Approximate values: calculated results with some random noise added.

In the case of a cubic SnTe(110)/tetragonal CdZnTe₂(100) [zincblende (110)] stack, the valence-band edge of SnTe above that of CdZnTe₂ from approximate r²SCAN+rVV10 with HSE06 band edges is 0.60 eV.
For a PbFCl-type BaHCl(001)/orthorhombic antiperovskite Sr₃SiO(010) stack, we find the approximate r²SCAN+rVV10 with HSE06 band edges valence-band edge of BaHCl above that of Sr₃SiO to be about -4.5 eV.
If you need the valence-band edge of Ba₂ZnAs₂ above that of TeO₃ for Ibam Ba2ZnAs2(010) on R-3c TeO3(10-11), approximate r²SCAN+rVV10 with HSE06 band edges gives 2.7 eV.
The valence-band edge of WSe₂ above that of PbSe that approximate r²SCAN+rVV10 with HSE06 band edges assigns to P63/mmc WSe2(0001) on Fm-3m PbSe(111) is -0.6 eV.
The valence-band edge of ZnSb above that of Cu₂CdSiS₄ that approximate r²SCAN+rVV10 with HSE06 band edges assigns to an orthorhombic ZnSb(001)/wurtz-stannite Cu₂CdSiS₄(010) stack is about 1.22 eV.
The short answer is that the approximate r²SCAN+rVV10 with HSE06 band edges valence-band edge of BN above that of GaSb for F-43m BN(110) on F-43m GaSb(110) is -3.1 eV.
The valence-band edge of PbO above that of AgInS₂ for an orthorhombic PbO(100)/tetragonal AgInS₂(101) stack, according to approximate r²SCAN+rVV10 with HSE06 band edges, is 0.23 eV.
Our approximate r²SCAN+rVV10 with HSE06 band edges estimate of the valence-band edge of MgIn₂S₄ above that of HgF₂ for a spinel MgIn₂S₄(100)/fluorite-type HgF₂(100) stack is about 1.6 eV.
In this work, the valence-band edge of YCuO₂ above that of InN for a hexagonal YCuO₂(10-10)/hexagonal InN(10-10) stack at the approximate r²SCAN+rVV10 with HSE06 band edges level is about 0.3 eV.
